Values estimated by a neural network for real and hypothetical materials (not simulated directly):

Formula; Theory; Remark; W_sep [J/m²]
CuAu(101)/B-terminated CuAl2-structured Mo2B(001) interface; ML-r2SCAN+rVV10; this method failed a lab check; 3.0